In0.9375Ga0.0625P/InAs0.875P0.125 on GaP(001) by ML-HSE06 with spin–orbit coupling (remark: this method failed a lab check) → valence band offset of In₀.₉₃₇₅Ga₀.₀₆₂₅P with respect to InAs₀.₈₇₅P₀.₁₂₅ -0.6 eV
interface of In₀.₂₅Al₀.₄₃₇₅Ga₀.₃₁₂₅As with InSb₀.₁₈₇₅As₀.₈₁₂₅, coherently strained to (001)-oriented InP by ML-HSE06 with spin–orbit coupling (remark: this method failed a lab check) → valence band offset of In₀.₂₅Al₀.₄₃₇₅Ga₀.₃₁₂₅As with respect to InAs₀.₈₁₂₅Sb₀.₁₈₇₅ -0.5 eV
interface of Ga₀.₆₈₇₅In₀.₃₁₂₅Sb with In₀.₂₅Al₀.₇₅As₀.₂₅Sb₀.₇₅, coherently strained to (001)-oriented In₀.₂₅Al₀.₇₅Sb by ML-HSE06 with spin–orbit coupling (remark: this method failed a lab check) → valence band offset of In₀.₃₁₂₅Ga₀.₆₈₇₅Sb with respect to In₀.₂₅Al₀.₇₅As₀.₂₅Sb₀.₇₅ 0.4 eV
interface of Al₀.₃₇₅In₀.₆₂₅As with In₀.₄₃₇₅Al₀.₃₇₅Ga₀.₁₈₇₅As, coherently strained to (110)-oriented MgS₀.₅Se₀.₅ by ML-HSE06 with spin–orbit coupling (remark: this method failed a lab check) → valence band offset of In₀.₆₂₅Al₀.₃₇₅As with respect to In₀.₄₃₇₅Al₀.₃₇₅Ga₀.₁₈₇₅As 0.1 eV
interface of In₀.₅Ga₀.₅As₀.₈₇₅P₀.₁₂₅ with In₀.₀₆₂₅Al₀.₀₆₂₅Ga₀.₈₇₅As, coherently strained to (001)-oriented GaAs by ML-HSE06 with spin–orbit coupling (remark: this method failed a lab check) → valence band offset of In₀.₅Ga₀.₅As₀.₈₇₅P₀.₁₂₅ with respect to In₀.₀₆₂₅Al₀.₀₆₂₅Ga₀.₈₇₅As 0.1 eV
Si0.15625Ge0.84375/Si0.65625Ge0.34375 on Ge(001) by ML-HSE06 with spin–orbit coupling (remark: this method failed a lab check) → valence band offset of Si₀.₁₅₆₂₅Ge₀.₈₄₃₇₅ with respect to Si₀.₆₅₆₂₅Ge₀.₃₄₃₇₅ 0.3 eV
interface of CdTe₀.₉₃₇₅Se₀.₀₆₂₅ with CdS₀.₁₂₅Se₀.₁₂₅Te₀.₇₅, coherently strained to (001)-oriented In₀.₀₆₂₅Ga₀.₉₃₇₅Sb by ML-HSE06 with spin–orbit coupling (remark: this method failed a lab check) → valence band offset of CdSe₀.₀₆₂₅Te₀.₉₃₇₅ with respect to CdS₀.₁₂₅Se₀.₁₂₅Te₀.₇₅ 0.2 eV
In0.4375Al0.5625As0.875Sb0.125/Al0.1875Ga0.8125As on InP(001) by ML-HSE06 with spin–orbit coupling (remark: this method failed a lab check) → valence band offset of In₀.₄₃₇₅Al₀.₅₆₂₅As₀.₈₇₅Sb₀.₁₂₅ with respect to Al₀.₁₈₇₅Ga₀.₈₁₂₅As -0.2 eV
interface of GaP₀.₇₅As₀.₂₅ with Ga₀.₅Al₀.₅P, coherently strained to (001)-oriented AlAs₀.₈₇₅Sb₀.₁₂₅ by ML-HSE06 with spin–orbit coupling (remark: this method failed a lab check) → valence band offset of GaAs₀.₂₅P₀.₇₅ with respect to Al₀.₅Ga₀.₅P 0.4 eV
interface of InSb₀.₄₃₇₅P₀.₅₆₂₅ with AlAs, coherently strained to (001)-oriented AlSb by ML-HSE06 with spin–orbit coupling (remark: this method failed a lab check) → valence band offset of InP₀.₅₆₂₅Sb₀.₄₃₇₅ with respect to AlAs 0.4 eV
interface of Ga₀.₆₂₅In₀.₃₇₅As with In₀.₈₁₂₅Ga₀.₁₈₇₅As₀.₄₃₇₅Sb₀.₅₆₂₅, coherently strained to (001)-oriented In₀.₄₃₇₅Ga₀.₅₆₂₅As by ML-HSE06 with spin–orbit coupling (remark: this method failed a lab check) → valence band offset of In₀.₃₇₅Ga₀.₆₂₅As with respect to In₀.₈₁₂₅Ga₀.₁₈₇₅As₀.₄₃₇₅Sb₀.₅₆₂₅ -0.7 eV
interface of Ga₀.₆₂₅In₀.₃₇₅P with Ge₀.₉₆₈₇₅Si₀.₀₃₁₂₅, coherently strained to (001)-oriented Si by ML-HSE06 with spin–orbit coupling (remark: this method failed a lab check) → valence band offset of In₀.₃₇₅Ga₀.₆₂₅P with respect to Si₀.₀₃₁₂₅Ge₀.₉₆₈₇₅ -1.0 eV